Nitrogen-site niobium (NbN) in beta-NaFeO2-type magnesium tin nitride was studied in ML-r2SCAN with HSE06 band edges (remark: further charges may be stable), where its (+/0) donor level above the valence band equals 2.05 eV. Within ML-r2SCAN+rVV10 with HSE06 band edges, sulfur on the lithium site (SLi) in triclinic LaLi₃S₂Se₄Y₂ (P1, No. 1) (remark: further charges may be stable) is found to have a (+/0) donor level above the valence band of 1.11 eV. Cadmium-site neodymium (NdCd) in cubic Cd₃MgSe₄ (P4̄3m, No. 215) was studied in ML-r2SCAN+rVV10 with HSE06 band edges (remark: further charges may be stable; 4f levels left out), where its (+/0) donor level above the valence band equals 2.04 eV. Calcium-site lithium (LiCa) in orthorhombic CaGeMg (Pnma, No. 62) was studied in ML-HSE (remark: further charges may be stable), where its (+/0) donor level above the valence band equals 0.01 eV.